Estimates, from a fitted model

For each compound: ML-estimated energy gap [electron volts]; ML-estimated melting point [K]
CaBiI3Cl2: 2.29 758
La5LiRe3O16: 0.81 1786
Sm2Mn2Te2O3: 1.42 1812
Li3Ba1.88Ca0.12NbN4: 2.42 1424
Ge0.05Pb0.9Se0.95S0.1: 0.32 1193
ZrSnTeO5: 3.31 1525
Nb11(CuO15)2: 2.13 1661
NaB3Sb2S10: 2.43 753
CsTa0.09Nb2.91Se2S12: 1.58 972
ZnHg3(SI2)2: 2.25 719
Ca3Fe2Br2O5: 2.03 1515
Na4WO5: 3.84 1353
Pr3MoCl3O6: 3.05 1592
Lu0.65Tb0.35VO4: 3.58 2000
Li0.01Na0.99VO3: 3.04 865
Mn3La9Tl2Bi3S22: 1.48 1521
K9Sr3Al4As9: 1.31 1192
Ag0.0096Cu0.3104Bi2Se3: 0.66 944
La0.95Ce0.05AsTe: 0.49 1828
Cu2Ge0.25Si0.75S3: 2.19 1180
O2Sb0.3Sn0.7: 3.59 1897
La0.5Pd1.5MnTiS6: 0.49 1249
Pd7GeS5Br: 1.00 1152
HTa3(TeO6)2: 3.84 1395
Cs3Si2Al3Te10: 2.02 970
Sr0.1Zn0.9Se: 2.57 1558
Sr2ZnMn2(TeO)2: 1.67 1532
Sr2TbNbO6: 3.81 2641
Mg2Ge0.5Si0.5: 0.75 1338
Cd3As1.8P0.2: 0.17 1018
RbAs2H5O8: 5.32 619
SrP2V2O11: 2.38 1240